Properties predicted by machine learning for known or invented materials.

compound	space group	system	functional	result
ordered Zn$_2$In$_{0.125}$Ga$_{0.875}$Te$_2$N	Fddd, No. 70	neutral Ga-site vacancy, in the gallium-rich limit	ML-DFT-r2SCAN	formation enthalpy 2.8 eV
Lu$_5$YN$_4$(0001) slab	R$\bar{3}$m, No. 166	-	an ML model of the study of adsorption in HSE06 (starting from r2SCAN's structures)	adsorption energy E$_{ads}$ of N at the HSE06 level -2.4 eV
VSbP(40$\bar{1}$) slab	C2/m, No. 12	-	ML-r2SCAN+rVV10	electron work function 4.8 eV
Tl2Y2HfSe6	C2/m	(001) surface, from the bulk band edges	ML-r2SCAN+rVV10	valence band maximum below the vacuum level 4.1 eV